# Surrogate-model predictions for materials that may not exist (not simulated directly)

With ML-DFT (r2SCAN), we obtain for DyAlIn<sub>2</sub> [Cmmm] (remark: 4f moments left out) a magnetic moment of 0.000 μB per atom.
Calculations on Fe<sub>2</sub>TaMg [Fm-3m] with ML-DFT (r2SCAN) yield an interband ε2 (2 eV) of 18.3.